Machine-learning estimates, not calculations

{"formula": "Na(110) (Im-3m) with a Th(100) (Fm-3m) overlayer", "xc": "ML-estimated r2SCAN+rVV10", "work of separation [J/m²]": 0.9}